Formula; Symmetry; Functional; Resistivity ρ at 300 K [μΩ-cm]
HfAgZn14; P2, #3; ML-r2SCAN; 20
Sc5InSi9; C2/m, #12; ML-r2SCAN; 39
CeAuAl3; I4mm, #107; ML-PBEsol; 24
LaPAl3; I4mm; ML-r2SCAN; 26
La6As3P2Se; C2/m; ML-r2SCAN; 27
Rh6Pt5Bi; P-6, #174; ML-r2SCAN; 50
YTa2Fe2; I4/mmm, #139; ML-PBEsol with spin–orbit coupling; 33
Hf3Zr14Fe2Sn3Ir2; P-6m2; ML-r2SCAN; 130
Ru3Al2S2; R-3m, #166; ML-r2SCAN; 72
Co3Se4; C2/m; ML-PBEsol; 66
LuZr3Tl6Sb2; Pnma, #62; ML-r2SCAN; 66
HfZn2Sn; P4/mmm, #123; ML-r2SCAN; 11
ZrIn3; Pm-3m, #221; ML-PBEsol with spin–orbit coupling; 18
ordered Hf0.25Zr0.75N; Cmmm, #65; ML-PBEsol with spin–orbit coupling; 14
ZrP2; Pnma; ML-r2SCAN; 44
NiFe2Se4; C2/m, #12; ML-PBEsol with spin–orbit coupling; 88
TaNb6Mo; Cmmm, #65; ML-r2SCAN; 19
ScIrSi; Pnma, #62; ML-r2SCAN; 62
YPt2In2; P-3m1, #164; ML-r2SCAN; 10
MgNiGe; Pnma; ML-r2SCAN; 19
V2FeGe3; Cmmm; ML-PBEsol; 45
CrMn3B8; P6/mmm, #191; ML-PBEsol; 21
RhP3; Im-3, #204; ML-r2SCAN; 55
CaAg6Pt14; Fm-3c, #226; ML-r2SCAN; 20